non-crystalline Ba₀.₃₉B₀.₃₄Si₀.₂₇O₁.₄₄ by ML-r2SCAN+rVV10 (remark: a learned potential made the glass) → E 45.5 GPa
Sr₂PdO₄ (C2/c) by ML-DD-r2SCANH with spin-orbit coupling → estimated VBM–CBM gap 2.91 eV
CsTl₃I₄ (Cmmm) by ML-DFT-HSE06 → estimated VBM–CBM gap 2.98 eV
RbOH·3H₂O (P2₁/c), interstitial Rb (Rbᵢ), optimal growth conditions for forming the defect by ML-r2SCAN+rVV10 with HSE06 band edges (remark: further charges may be stable) → defect formation energy with E_F halfway between the VBM and CBM 1.02 eV